bilayer FeC2N2S2; ML-r2SCAN+rVV10 (remark: this method failed a lab check); work of separation: 0.217 J/m²